# Surrogate-model predictions for known or invented materials (not first-principles results)

Compound; Space group; Method; Hole Fröhlich coupling constant
CaIn2O4; Pnma; ML-r²SCAN; 5.2